formula, theory, remark, result
silver antimonate/calcium zirconate interface (substrate: SrTiO₃(001)), an ML model of a dielectric-dependent hybrid + SOC, this method failed a lab check, valence-band edge of AgSbO₃ above that of CaZrO₃ 0.9 eV
lead titanate/LaAl₀.₂₅In₀.₇₅O₃ interface (substrate: K₀.₅Ag₀.₅NbO₃(001)), an ML model of a dielectric-dependent hybrid + SOC, this method failed a lab check, valence-band edge of PbTiO₃ above that of LaAl₀.₂₅In₀.₇₅O₃ 0.9 eV
PbTiO3/LaAlO3 on BiAlO3(001), an ML model of a dielectric-dependent hybrid + SOC, this method failed a lab check, valence-band edge of PbTiO₃ above that of LaAlO₃ 1.3 eV
barium titanate/lanthanum lutetium oxide interface (substrate: SrTi₀.₅Ge₀.₅O₃(001)), an ML model of a dielectric-dependent hybrid + SOC, this method failed a lab check, valence-band edge of BaTiO₃ above that of LaLuO₃ -0.3 eV
BiYO3/LaGa0.5Sc0.5O3 on KNb0.5Sb0.5O3(001), an ML model of a dielectric-dependent hybrid + SOC, this method failed a lab check, valence-band edge of BiYO₃ above that of LaGa₀.₅Sc₀.₅O₃ 1.1 eV
KNbO3/BaSnO3 on LaInO3(001), an ML model of a dielectric-dependent hybrid + SOC, this method failed a lab check, valence-band edge of KNbO₃ above that of BaSnO₃ 0.6 eV
β-Al₀.₇₅In₀.₅Ga₀.₇₅O₃/β-(Al₀.₆₂₅Ga₀.₃₇₅)₂O₃ interface (substrate: β-Ga₂O₃(001)), an ML model of a dielectric-dependent hybrid + SOC, this method failed a lab check, valence-band edge of β-Al₀.₇₅In₀.₅Ga₀.₇₅O₃ above that of β-Al₁.₂₅Ga₀.₇₅O₃ 0.3 eV
PbZr₀.₇₅Sn₀.₂₅O₃/Ba₀.₅Sr₀.₅Zr₀.₂₅Ti₀.₇₅O₃ interface (substrate: CaSnO₃(001)), an ML model of a dielectric-dependent hybrid + SOC, this method failed a lab check, valence-band edge of PbZr₀.₇₅Sn₀.₂₅O₃ above that of Ba₀.₅Sr₀.₅Zr₀.₂₅Ti₀.₇₅O₃ 0.8 eV
bismuth scandate/LaIn₀.₂₅Lu₀.₇₅O₃ interface (substrate: LaScO₃(001)), an ML model of a dielectric-dependent hybrid + SOC, this method failed a lab check, valence-band edge of BiScO₃ above that of LaIn₀.₂₅Lu₀.₇₅O₃ 0.4 eV
β-(Al₀.₂₅Ga₀.₇₅)₂O₃/β-Al₁.₂₅In₀.₂₅Ga₀.₅O₃ interface (substrate: β-Al₁.₂₅In₀.₅Ga₀.₂₅O₃(2̄01)), an ML model of a dielectric-dependent hybrid + SOC, this method failed a lab check, valence-band edge of β-Al₀.₅Ga₁.₅O₃ above that of β-Al₁.₂₅In₀.₂₅Ga₀.₅O₃ 0.1 eV
lead zirconate/bismuth scandate interface (substrate: SrTiO₃(001)), an ML model of a dielectric-dependent hybrid + SOC, this method failed a lab check, valence-band edge of PbZrO₃ above that of BiScO₃ 0.0 eV
β-Al₁.₂₅In₀.₂₅Ga₀.₅O₃/β-Al₁.₅In₀.₂₅Ga₀.₂₅O₃ interface (substrate: β-Ga₂O₃(2̄01)), an ML model of a dielectric-dependent hybrid + SOC, this method failed a lab check, valence-band edge of β-Al₁.₂₅In₀.₂₅Ga₀.₅O₃ above that of β-Al₁.₅In₀.₂₅Ga₀.₂₅O₃ 0.1 eV
yttrium indium oxide/K₀.₅Ag₀.₅Nb₀.₂₅Sb₀.₇₅O₃ interface (substrate: SrTiO₃(001)), an ML model of a dielectric-dependent hybrid + SOC, this method failed a lab check, valence-band edge of YInO₃ above that of K₀.₅Ag₀.₅Nb₀.₂₅Sb₀.₇₅O₃ 0.0 eV
SrZr₀.₇₅Sn₀.₂₅O₃/PbTi₀.₇₅Ge₀.₂₅O₃ interface (substrate: SrHf₀.₂₅Ti₀.₇₅O₃(001)), an ML model of a dielectric-dependent hybrid + SOC, this method failed a lab check, valence-band edge of SrZr₀.₇₅Sn₀.₂₅O₃ above that of PbTi₀.₇₅Ge₀.₂₅O₃ -1.6 eV
strontium stannate/calcium stannate interface (substrate: SrTiO₃(001)), an ML model of a dielectric-dependent hybrid + SOC, this method failed a lab check, valence-band edge of SrSnO₃ above that of CaSnO₃ 0.1 eV
calcium stannate/SrZr₀.₂₅Hf₀.₇₅O₃ interface (substrate: NdScO₃(001)), an ML model of a dielectric-dependent hybrid + SOC, this method failed a lab check, valence-band edge of CaSnO₃ above that of SrZr₀.₂₅Hf₀.₇₅O₃ -0.2 eV